# Neural-network predictions for materials that may not exist

crystal  space group  system  theory  work function [eV]
Zn7Mn4Al  P-1, triclinic  (122) slab  ML-r2SCAN  4.40
BaIr2P2  I4/mmm, tetragonal  (101) slab  ML-r2SCAN  3.96
Gd11Tc4Cd9  Cmmm  (110) surface  ML-r2SCAN  3.25
BaSn2Ge6As2  P6_3/mmc, hexagonal  (11-20) slab  ML-r2SCAN  4.17
Y5Ge4S14  C2/m, monoclinic  (001) slab  ML-r2SCAN  6.40
TiPdAl  P6_3/mmc, hexagonal  (10-12) slab  ML-r2SCAN  4.26
Ta4AlC2As  P-6m2, hexagonal  (10-12) slab  ML-r2SCAN  3.85
TiIr3  Pmmn, orthorhombic  (001) slab  ML-r2SCAN  4.97